Surrogate-model predictions

Q: What does surrogate r²SCAN+rVV10 give for P4/mmm TaRu(101) on Fm-3m NaCl(100) (remark: this method failed a lab check: work of separation)?
A: The interface separation energy is 0.5 J/m2.

Task: estimate the surrogate r²SCAN+rVV10 result for R-3 ZnPtF6(01-12)/P42/mnm TiO2(110).
Answer: interface separation energy 0.3 J/m2

Task: estimate the surrogate r²SCAN+rVV10 result for Cmcm YGe3(010)/Pm-3m YMg(100).
Answer: interface separation energy 3.8 J/m2

Task: estimate the surrogate r²SCAN+rVV10 result for Pnnm Zr2Se(010)/Pm-3m AuZn(100).
Answer: interface separation energy 2.7 J/m2

Task: estimate the surrogate r²SCAN+rVV10 result for I4/mmm BaO2(001) on Ibam SiS2(010).
Answer: interface separation energy 0.3 J/m2

Q: What does surrogate r²SCAN+rVV10 give for Cmcm CaAg(010)/P-3m1 Co2AlSi2(0001)?
A: The interface separation energy is 1.9 J/m2.

Task: estimate the surrogate r²SCAN+rVV10 result for P63/mmc Ta2AlC(0001)/Pnma IrSi(011).
Answer: interface separation energy 4.8 J/m2

Q: What does surrogate r²SCAN+rVV10 give for P213 PtAl(110) on C2/m NbAs2(001)?
A: The interface separation energy is 3.1 J/m2.

Task: estimate the surrogate r²SCAN+rVV10 result for P63/mmc MoS2(0001)/Fddd BaAu2P4(001).
Answer: interface separation energy 0.3 J/m2

Q: What does surrogate r²SCAN+rVV10 give for Pm-3m TiRe(110)/Pnnm Zr2Se(100)?
A: The interface separation energy is 2.9 J/m2.

Task: estimate the surrogate r²SCAN+rVV10 result for Ce(001) on a KBr(001) substrate (remark: this method failed a lab check: a work of adhesion's change between two substrates).
Answer: work of interfacial separation per unit area 0.4 J/m2

Q: What does surrogate r²SCAN+rVV10 give for Pnma LaInO3(100)/Fd-3m CoAl2O4(110)?
A: The interface separation energy is 3 J/m2.

Task: estimate the surrogate r²SCAN+rVV10 result for Ti(0001) on Ti-ended Ti3AlC2(0001) (312 MAX structure) (remark: this method has passed no lab check, and failed one on pairs that react).
Answer: work of interfacial separation per unit area 4.1 J/m2

Q: What does surrogate r²SCAN+rVV10 give for P21/c Ca3WO6(001)/Fm-3m LiF(100)?
A: The interface separation energy is 0.7 J/m2.

Q: What does surrogate r²SCAN+rVV10 give for Pd(111) on a diamond-structured C(110) substrate (remark: this method failed its lab check)?
A: The work of interfacial separation per unit area is 4.1 J/m2.

Task: estimate the surrogate r²SCAN+rVV10 result for R3m NiS(02-21)/Im-3m Nb(100).
Answer: interface separation energy 4 J/m2

Task: estimate the surrogate r²SCAN+rVV10 result for I4/mmm MoSi2(101)/Pnma Cr3C2(101).
Answer: interface separation energy 4 J/m2

Task: estimate the surrogate r²SCAN+rVV10 result for P63/mmc NbSe2(0001)/P4/nmm AgLaOS(001) (remark: this method failed a lab check: work of separation).
Answer: interface separation energy 0.9 J/m2

Task: estimate the surrogate r²SCAN+rVV10 result for Zr(0001) on a Zr-ended Zr2SnC(0001) substrate (remark: this method has passed no lab check, and failed one on pairs that react).
Answer: work of interfacial separation per unit area 3.5 J/m2

Task: estimate the surrogate r²SCAN+rVV10 result for P-6m2 NbN(10-10)/I-43m Li3NbO4(100) (remark: this method failed a lab check: work of separation).
Answer: interface separation energy 1.7 J/m2

Task: estimate the surrogate r²SCAN+rVV10 result for Ce(001) on V-ended V3Si(111) (A15 structure) (remark: this method has passed no lab check, and failed one on pairs that react).
Answer: work of interfacial separation per unit area 3.2 J/m2

Task: estimate the surrogate r²SCAN+rVV10 result for Pnma SrHfO3(101)/Cmc21 SrBi2Ta2O9(100).
Answer: interface separation energy 1.9 J/m2

Q: What does surrogate r²SCAN+rVV10 give for Pnma CoB(110)/C2/m CoGe(110)?
A: The interface separation energy is 4.3 J/m2.

Q: What does surrogate r²SCAN+rVV10 give for P4/mmm MnIr(101) on R-3m Y2C(0001)?
A: The interface separation energy is 3.1 J/m2.